Surrogate-model predictions (not simulated directly)

* MgSSe (Se content 81.25%)/InP on a (110) Zn0.6875Cd0.3125Se substrate: ML-HSE06 + spin-orbit coupling (remark: this method failed a lab check) valence band offset ΔE_v (positive if lower in InP) -1.53 eV
* In0.5625Al0.125Ga0.3125As/In0.375Al0.625As0.6875Sb0.3125 on a (001) In0.75Al0.25As substrate: ML-HSE06 + spin-orbit coupling (remark: this method failed a lab check) valence band offset ΔE_v (positive if lower in In0.375Al0.625As0.6875Sb0.3125) -0.05 eV
* AlGaAs (Al content 25%)/InAlP (In content 6.25%) on a (001) GaP substrate: ML-HSE06 + spin-orbit coupling (remark: this method failed a lab check) valence band offset ΔE_v (positive if lower in In0.0625Al0.9375P) 1.09 eV
* AlAsP (P content 18.75%)/ZnMgS (Zn content 87.5%) on a (001) GaP substrate: ML-HSE06 + spin-orbit coupling (remark: this method failed a lab check) valence band offset ΔE_v (positive if lower in Zn0.875Mg0.125S) 1.34 eV